Estimates, from a fitted model

For each compound: ML-estimated band gap [eV]; ML-estimated coefficient of linear thermal expansion [×10⁻⁶ K⁻¹]; ML-estimated energy of formation [eV per atom]; ML-estimated heat conductivity [W/(cm K)]; ML-estimated static dielectric constant
Mg$_3$TePbO$_7$: 3.5, 10.6, -2.2, 0.0224, 16.2
PbMo$_{0.79}$W$_{0.21}$O$_4$: 3.4, 16.2, -1.8, 0.0136, 29.2
Na$_3$Zn(DyS$_2$)$_5$: 3.1, 15.0, -2.0, 0.0141, 13.1
Be3Ag2O6: 2.0, 8.5, -1.6, 0.114, 8.8
Ti0.8Fe0.2O2: 2.3, 7.8, -3.0, 0.0329, 35.7
Cs$_3$Bi$_{1.1}$Au$_{0.9}$Br$_9$: 1.8, 36.1, -1.2, 0.00240, 10.5
Rb$_6$MgO$_4$: 2.7, 25.8, -1.5, 0.0109, 10.0
Co$_{1.88}$Fe$_{0.12}$SiO$_4$ (space group Pnma, No. 62): 3.6, 9.5, -2.1, 0.0346, 8.2